Estimates for ideal, clean interfaces

[estimated r2SCAN+rVV10] BiOCl(001) (P4/nmm) with a PtP2(100) (Pa-3) overlayer: work of separation (WoS) = 0.54 J m⁻²
[estimated r2SCAN+rVV10] CdBr2(0001) (P6_3mc) with an YPt3(110) (Pm-3m) overlayer (remark: this method failed a lab check: work of separation): work of separation (WoS) = 0.85 J m⁻²
[estimated r2SCAN+rVV10] GeO2(101) (P4_2/mnm) with an YbHg(111) (Pm-3m) overlayer (remark: this method failed a lab check: work of separation): work of separation (WoS) = 2.56 J m⁻²
[estimated r2SCAN+rVV10] P-6m2 WC(11-20) on Pm-3m SmRh(111): work of separation (WoS) = 3.86 J m⁻²
[estimated r2SCAN+rVV10] TaB(010) (Cmcm) with a Tm(0001) (P6_3/mmc) overlayer: work of separation (WoS) = 4.09 J m⁻²
[estimated r2SCAN+rVV10] HfW2(100) (Fd-3m) with an AuZn(111) (Pm-3m) overlayer: work of separation (WoS) = 3.96 J m⁻²
[estimated r2SCAN+rVV10] CsAu(110) (Pm-3m) with a Ni3Si(110) (Pm-3m) overlayer (remark: this method failed a lab check: work of separation): work of separation (WoS) = 1.68 J m⁻²
[estimated r2SCAN+rVV10] CoPt(100) (P4/mmm) with a V2C(110) (Pbcn) overlayer: work of separation (WoS) = 5.12 J m⁻²